Estimates from a network trained on simulations for real and hypothetical materials

KNdZnTe3 (Cmcm), at 300 K by ML-r²SCAN+rVV10 -> lattice thermal conductivity without isotope scattering 0.90 W/m-K
ordered Hg<sub>0.5</sub>Cd<sub>0.5</sub>SiAs<sub>2</sub> (No. 82), absolute temperature 300 K by ML-r²SCAN+rVV10 -> lattice thermal conductivity without isotope scattering 2.63 W/m-K
Ba<sub>2</sub>GaInSe<sub>5</sub> (No. 36), absolute temperature 300 K by ML-r²SCAN+rVV10 -> lattice thermal conductivity without isotope scattering 1.04 W/m-K
Cd<sub>2</sub>HgSb<sub>16</sub>Sn<sub>5</sub>Zn<sub>7</sub> (No. 7), temperature: 300 by ML-r2SCAN -> κ<sub>L</sub> (avg., isotopically pure, 300 K, r2SCAN-BTE) 2.69 W/m-K